Surrogate-model predictions

[estimated HSE06] 3C-SiC, +2 state of interstitially diffusing Ta: diffusion barrier = 1.92 eV